Output of a DFT surrogate for materials that may not exist (not first-principles results)

ML-r2SCAN with HSE06 band edges gives the Nb₃Ga₂/GaP (110) metal-semiconductor junction (remark: this method failed a lab check) an electron Schottky barrier of 1.11 eV.
ML-r2SCAN with HSE06 band edges predicts that WB2 on CdZnTe2(001) (remark: this method failed a lab check) has an electron Schottky barrier of 0.65 eV.
ML-r2SCAN with HSE06 band edges gives the HfGe/AlGaAs₂ (110) metal-semiconductor junction (remark: this method failed a lab check) an electron Schottky barrier of 0.78 eV.
ML-r2SCAN with HSE06 band edges predicts that the ScIr/ZnSe (001) metal-semiconductor junction (remark: this method failed a lab check) has an electron Schottky barrier of 0.85 eV.
ML-r2SCAN with HSE06 band edges gives the ScB₂/N-terminated diamond (111) metal-semiconductor junction (remark: this method failed a lab check) an electron Schottky barrier of 2.33 eV.
ML-r2SCAN with HSE06 band edges gives the NbPtSi/BP (001) metal-semiconductor junction (remark: this method failed a lab check) an electron Schottky barrier of 1.26 eV.
ML-r2SCAN with HSE06 band edges predicts that the LaSi₂/F-terminated diamond (110) metal-semiconductor junction (remark: this method failed a lab check) has an electron Schottky barrier of 0.46 eV.
ML-r2SCAN with HSE06 band edges gives HfIr3 on 3C-SiC(110) (remark: this method failed a lab check) an electron Schottky barrier of 0.67 eV.
ML-r2SCAN with HSE06 band edges predicts that the TiIr₃/GaN (101̄0) metal-semiconductor junction (remark: this method failed a lab check) has an electron Schottky barrier of 1.13 eV.
ML-r2SCAN with HSE06 band edges predicts that the ZrPt₃/AlN (101̄0) metal-semiconductor junction (remark: this method failed a lab check) has an electron Schottky barrier of 2.98 eV.
ML-r2SCAN with HSE06 band edges gives the Ta₂B/ZnSe (110) metal-semiconductor junction (remark: this method failed a lab check) an electron Schottky barrier of 0.57 eV.
ML-r2SCAN with HSE06 band edges gives the ZrW₂/CdZnTe₂ (110) metal-semiconductor junction (remark: this method failed a lab check) an electron Schottky barrier of 0.36 eV.